# Approximate values from a learned model for real and hypothetical materials (not calculations)

formula; theory; remark; barrier height for holes going from NaTa₀.₂₅Nb₀.₇₅O₃ to Ba₀.₅Pb₀.₅TiO₃ [eV]
NaNb₀.₇₅Ta₀.₂₅O₃/Pb₀.₅Ba₀.₅TiO₃ heterojunction on NdScO₃(001); an ML model of a dielectric-dependent hybrid + SOC; this method failed a lab check; -0.7